Machine-learning estimates, not calculations

{"compound": "ZnO", "space_group": "P63mc", "system": "Br migration by the interstitial mechanism, wurtzite, charge +3", "method": "ML-estimated r2SCAN", "migration barrier [eV]": 1.03}
{"compound": "4H-SiC", "system": "substitutional Cu on the C sublattice diffusing with a C vacancy [-1]", "method": "ML-estimated r2SCAN", "rate-limiting migration barrier [eV]": 4.03}
{"compound": "wurtzite AlN", "system": "Ga at an Al site beside a Ba_Al substitution", "method": "surrogate HSE06", "remark": "shallow levels aren't counted", "thermodynamic 0/-1 level above the valence band [eV]": 1.63}
{"compound": "β-Si3N4", "system": "one Mg atom in place of a host Si atom as a nearest neighbour of an extra Cr atom between lattice sites", "method": "surrogate HSE06", "remark": "shallow levels aren't counted", "ε(+1/0) − E_V [eV]": 1.05}
{"compound": "Y2O3", "system": "Cu_Y–V_Y pair [-4], bixbyite", "method": "estimated r2SCAN", "hopping barrier for long-range diffusion [eV]": 2.26}
{"compound": "cubic diamond (carbon)", "system": "defect pair of interstitial vanadium and substitutional sulfur", "method": "ML-predicted HSE06 hybrid DFT", "remark": "shallow levels aren't counted", "ε(2+/+) − E_v [eV]": 1.29}
{"compound": "α-quartz SiO2", "system": "Sc on Si's site next to Se on O's site", "method": "ML-estimated HSE06", "reaction energy gain for Sc_Si(+1) + Se_O(+1) → Sc_Si–Se_O(+2) [eV]": 4.08}
{"compound": "monoclinic ZrO2", "system": "Ta-on-Zr substitution paired with substitutional In on the Zr site at nearest-neighbour distance", "method": "estimated HSE06", "pair binding energy at total charge +1 [eV]": 0.09}
{"compound": "In0.5Ga0.5As, with In and Ga in alternate (001) planes (the real alloy is mostly random)", "system": "Re on Ga's site next to Si on As's site", "method": "estimated HSE06", "remark": "shallow levels aren't counted", "ε(+1/0) referenced to the valence band edge [eV]": 0.5}
{"compound": "zinc-blende GaAs", "system": "empty Ga lattice site paired with Se at a site normally held by As at nearest-neighbour distance", "method": "ML-HSE06", "energy gain upon Se_As(+1) + v_Ga(-1) → Se_As–v_Ga(0) [eV]": 0.93}
{"compound": "InGaZnO4", "space_group": "P2/m", "system": "Nb on Zn's site next to interstitial H, an ordered alloy", "method": "surrogate HSE06", "binding energy (positive if they attract) (Nb_Zn(+2) + H_i(+1) → Nb_Zn–H_i(+3)) [eV]": -0.49}
{"compound": "silicon", "system": "P_Si-Pd_Si complex", "method": "ML-estimated HSE06", "binding energy (positive if they attract) (between neutral defects) [eV]": 1.14}
{"compound": "zinc-blende SiGe", "system": "As at a Si site paired with a Na_i interstitial, an ordered alloy", "method": "surrogate HSE06", "binding energy (positive if they attract) (As_Si(+1) + Na_i(+1) + 2 e⁻ → As_Si–Na_i(0)) [eV]": 0.16}
{"compound": "alpha-Al2O3", "space_group": "R-3c", "system": "single P atom replacing Al immediately neighbouring the Ge_Al substitutional defect", "method": "ML-predicted HSE06", "remark": "shallow levels aren't counted", "transition level below conduction band (-1/-3) [eV]": 1.79}
{"compound": "Ga2O3", "system": "As interstitial carrying total charge +1, β-phase", "method": "estimated r2SCAN", "hopping barrier for long-range diffusion [eV]": 0.48}
{"compound": "bixbyite Sc2O3", "system": "nearest-neighbor pair of a H atom at an interstitial site and substitutional Ta on the Sc sublattice", "method": "ML-estimated HSE06", "binding energy for Ta_Sc(+1) + H_i(-1) → Ta_Sc–H_i(0) [eV]": 0.75}